Estimates, from a fitted model

Columns: ML-estimated electron affinity [electronvolts]; ML-estimated formation enthalpy [eV/at.]; ML-estimated thermal conductivity [W/(m K)]; ML-estimated characteristic Debye temperature [kelvin]; ML-estimated mean atomic volume [Å³]
AlI (aluminum(I) iodide): 3.46 -0.49 1.79 172 33
CoCaSiH6Cl3 (space group Pc): 2.85 -0.80 1.04 283 14.1
K0.05Cs0.95Cl: -0.02 -2.30 0.73 168 36
NaInS0.6Se1.4: 3.22 -0.99 1.23 239 23
CH6NSiBr3 (space group Pm-3m): 2.58 -0.54 1.12 186 16.1
Cs2Se (caesium selenide): 0.47 -1.32 0.78 114 44
Zr3H20C4Br9N5: 3.32 -0.74 1.39 212 14.8
CH6NSiI3: 2.98 -0.37 1.21 158 19.1